Estimated by a model fitted to DFT

monoclinic HfO2 (P21/c), Cu_Hf-Si_O pair
functional: ML-HSE06
binding energy (positive if they attract) (Cu_Hf(-3) + Si_O(-2) → Cu_Hf–Si_O(-5)): -0.1 eV